Surrogate-model predictions

- YF₃(010) [Pnma] on a LaP(100) [Fm3̄m] substrate: ML-estimated r²SCAN+rVV10 separation work 0.54 J m-2
- Li(100) [Im3̄m] on a ThS₂(011) [Pnma] substrate: ML-estimated r²SCAN+rVV10 (remark: this method failed a lab check: work of separation) separation work 1.37 J m-2
- Cu₂SnTe₃(121) [Imm2] on an IrGe(011) [Pnma] substrate: ML-estimated r²SCAN+rVV10 separation work 1.57 J m-2
- Sc(0001)/Si-terminated RuSi(111): ML-estimated r²SCAN+rVV10 (remark: this method has passed no lab check, and failed one on pairs that react) ideal work of separation (W_sep) 3.86 J m-2
- Al₅C₃N(0001) [P6₃/mmc] on a K₂PtCl₆(111) [Fm3̄m] substrate: ML-estimated r²SCAN+rVV10 separation work 0.61 J m-2
- Hf₃Te₂(001) [I4/mmm] on a Ti₃O(101̄1) [P3̄1c] substrate: ML-estimated r²SCAN+rVV10 separation work 1.63 J m-2
- LaSn₃(100) [Pm3̄m] on a Ti₃Al(101̄0) [P6₃/mmc] substrate: ML-estimated r²SCAN+rVV10 separation work 2.7 J m-2
- ZrGe(110) [Pnma] on a HoRh(110) [Pm3̄m] substrate: ML-estimated r²SCAN+rVV10 separation work 2.54 J m-2
- P-6m2 WC(10-10) on P21/c As2S3(010): ML-estimated r²SCAN+rVV10 (remark: this method failed a lab check: work of separation) separation work 0.7 J m-2
- HfH₂(101) [I4/mmm] on a NiGe(011) [Pnma] substrate: ML-estimated r²SCAN+rVV10 separation work 2.05 J m-2
- Fe(110)/B-terminated ScB₂(0001): ML-estimated r²SCAN+rVV10 (remark: this method has passed no lab check, and failed one on pairs that react) ideal work of separation (W_sep) 5.5 J m-2
- Bi₂In₄S₉(001) [P2₁/m] on a Bi₂Al₄O₉(010) [Pbam] substrate: ML-estimated r²SCAN+rVV10 separation work 0.38 J m-2
- CuSe₂(010) [Pnnm] on a HfO₂(210) [Pca2₁] substrate: ML-estimated r²SCAN+rVV10 (remark: this method failed a lab check: work of separation) separation work 0.69 J m-2
- Ru(101̄1) [P6₃/mmc] on a NbP(101) [I4₁md] substrate: ML-estimated r²SCAN+rVV10 separation work 4.88 J m-2
- P42/mcm AgTaF6(001) on Fm-3m CaO(100): ML-estimated r²SCAN+rVV10 separation work 0.97 J m-2
- Pm-3m MgAu(110) on F-43m GaSb(110): ML-estimated r²SCAN+rVV10 (remark: this method failed a lab check: work of separation) separation work 0.98 J m-2
- Hf₃Si₂(100) [P4/mbm] on an YOF(011̄2) [R3̄m] substrate: ML-estimated r²SCAN+rVV10 (remark: this method failed a lab check: work of separation) separation work 2.1 J m-2
- R-3m BaTiF6(11-20) on P42/mnm MgTa2O6(100): ML-estimated r²SCAN+rVV10 separation work 0.3 J m-2
- Ru(0001) [P6₃/mmc] on a Co₂Si(001) [Pnma] substrate: ML-estimated r²SCAN+rVV10 separation work 4.8 J m-2
- MoS₂(0001) [R3m] on a KNO₃(112̄0) [R3m] substrate: ML-estimated r²SCAN+rVV10 separation work 0.25 J m-2
- LaRh₂(111) [Fd3̄m] on a Rh₂P(100) [Fm3̄m] substrate: ML-estimated r²SCAN+rVV10 separation work 3.38 J m-2
- Mg₃Nb₆O₁₁(0001) [P3̄m1] on a Na₂PtO₂(011) [Immm] substrate: ML-estimated r²SCAN+rVV10 separation work 1.33 J m-2
- LaAsTe(101) [Pnma] on a BaAl₂Te₄(100) [P4/nbm] substrate: ML-estimated r²SCAN+rVV10 separation work 0.32 J m-2
- P-6m2 TaN(10-11) on Im-3m Ra(110): ML-estimated r²SCAN+rVV10 separation work 1.49 J m-2
- Fm-3m ScAs(100) on I4/mcm Ba3TiS5(001): ML-estimated r²SCAN+rVV10 (remark: this method failed a lab check: work of separation) separation work 0.66 J m-2
- I41/amd Sn(101) on R-3m RbErS2(0001): ML-estimated r²SCAN+rVV10 (remark: this method failed a lab check: work of separation) separation work 0.29 J m-2
- Hf(0001) [P6₃/mmc] on an In₆WO₁₂(0001) [R3̄] substrate: ML-estimated r²SCAN+rVV10 (remark: this method failed a lab check: work of separation) separation work 4.54 J m-2
- Fd-3m LaRh2(111) on I4/mmm Pt2Si(101): ML-estimated r²SCAN+rVV10 separation work 2.87 J m-2
- BaNb₄O₆(001) [P4/mmm] on a MoP(101̄1) [P6̄m2] substrate: ML-estimated r²SCAN+rVV10 separation work 1.97 J m-2
- Hf(101̄0) [P6₃/mmc] on a CdO(100) [Fm3̄m] substrate: ML-estimated r²SCAN+rVV10 (remark: this method failed a lab check: work of separation) separation work 3.09 J m-2
- Zr(0001) [P6₃/mmc] on a Li(110) [Im3̄m] substrate: ML-estimated r²SCAN+rVV10 separation work 1.84 J m-2
- Si₃Ge(110) [P4̄m2] [diamond structure (100)] on a MoO₃(100) [Pnma] substrate: ML-estimated r²SCAN+rVV10 separation work 2.03 J m-2